ErAu–InGaAs2 (001) interface / ML-r2SCAN with HSE06 band edges (remark: this method failed a lab check; 4f levels left out) / Schottky barrier to the conduction band: -0.38 eV
Y3Si5–AlN (10-10) interface / ML-DFT-r2SCAN / interfacial energy: 1.46 J/m2
trigonal Sr3RuS3O3 (2-1-11) surface (P3) / ML-DFT-r2SCAN / ionization energy: 3.97 eV
rhombohedral SrCaBiTaO6 (R3), bismuth vacancy (v_Bi) diffusion, ion charge: 2, path: the easiest / ML-r2SCAN on a learned potential's paths / diffusion barrier: 2.54 eV
1L-MoS2 on a ZrSiSe electrode / ML-r2SCAN+rVV10 / Wad (unrelaxed): 0.29 J/m2
rhombohedral CaTa4Bi3Br3O14 (10-11) surface (R-3m), from the bulk band edges / ML-r2SCAN+rVV10 / ionization energy: 6.93 eV
PrLuO3 (Pnma) / ML-DFT-HSE06 (remark: 4f levels left out) / estimated band gap Eg: 6.36 eV
Rh2Pt (R-3m), (0001) surface / ML-DFT-r2SCAN / surface formation energy: 1.66 J/m2
AlxGa1−xAs (x = 0.375)/InxGa1−xAs (x = 0.4375) heterostructure grown on AlAs0.4375P0.5625(110) / ML-HSE06 + spin-orbit coupling (remark: this method failed a lab check) / Ec(In0.4375Ga0.5625As) - Ec(Al0.375Ga0.625As): -0.52 eV
CaGa2Ge2 (I4/mmm) / ML-DFT-r2SCAN (remark: without LO-TO splitting) / top zone-centre optical mode: 240 cm-1
orthorhombic Bi2Mo2O9 (100) surface (Pbcn), from the bulk band edges / ML-DFT-r2SCAN / ionization energy: 7.73 eV
Cr (110)–MoSi2 (110) (molybdenum disilicide structure) interface / ML-r2SCAN+rVV10 (remark: this method failed a lab check) / work of separation: 4.38 J/m2
InW on amorphous Al2O3 / ML-DFT-r2SCAN (remark: a learned potential made the glass; this method failed a lab check) / EWF: 4.12 eV
R-3m Sr3V2O8(01-12) on Pbam Pb3O4(110) / ML-r2SCAN+rVV10 with HSE06 band edges / Ev(Sr3V2O8) - Ev(Pb3O4): -1.62 eV
cubic Y2ThSe5 (Fm-3m) / ML-DFT-HSE06 / high-frequency dielectric constant: 6.79
trigonal GdCu8Si2Se6S3 (P-3m1) / ML-DFT-HSE06 / high-frequency dielectric constant: 7.38
In3AlAs4 (I-42m), (114) surface / ML-DFT-r2SCAN / ionization energy: 5.23 eV
cubic TiRh6Ir (Fm-3m) / ML-DFT-r2SCAN / shear modulus: 167 GPa
crystalline CrV–amorphous Al2O3 interface / ML-DFT-r2SCAN (remark: a learned potential made the glass) / W_sep (unrelaxed): 3.41 J/m2
monolayer InSe on Ag(111) / ML-r2SCAN+rVV10 with HSE06 band edges (remark: this method failed a lab check) / Schottky barrier to the conduction band: 0.14 eV
amorphous Ge37Se54Te9 / ML-DFT-HSE06 (remark: a learned potential made the glass) / estimated gap without tail states: 1.89 eV
tetragonal CsLa5Ni12Ge12 (I4/mmm) / ML-DFT-r2SCAN / E_f: -0.58 eV per atom
hexagonal hafnium (P63/mmc), isolated Au impurity / ML-DFT-r2SCAN / solution enthalpy referenced to the pure solute element: -0.46 eV
Ti3Pt5 on CdS(000-1) / ML-DFT-r2SCAN / interfacial energy: 0.67 J/m2
orthorhombic CaLa2GeN4 (Cmcm) / ML-DFT-r2SCAN / bulk modulus B: 112 GPa
tetragonal SrLa2SnO (P4/mmm) / ML-r2SCAN+rVV10 / shear modulus: 36.9 GPa
orthorhombic MgSnO2 (Pca21) / ML-r2SCAN+rVV10 / estimated band gap Eg: 2.15 eV
RbBiCr2O8 (Pnna) / ML-DFT-r2SCAN / CBM effective mass: 3.3 m_0
cubic cesium nitrate / ML-DFT-r2SCAN / E_f: -1.05 eV per atom
monoclinic Ag2CdSiSe2S2 (C2), arsenic atom occupying a silicon lattice site, at the chemical potential limit most favorable to the defect / ML-r2SCAN with HSE06 band edges (remark: further charges may be stable) / formation energy ΔEf with the Fermi level at the center of the bandgap: 0.97 eV
orthorhombic InAlTe2 (Pna21) / ML-DFT-r2SCAN / high-frequency dielectric constant: 9.3
AlSeIrO6 (P42nm) / ML-r2SCAN+U / effective mass of holes: 2.54 m_0